Approximate values from a learned model (not calculations).

Formula  Symmetry  Theory  Formation energy with SOC [eV per atom]
Se2YZr  P-6m2, no. 187  ML-r2SCAN  -1.7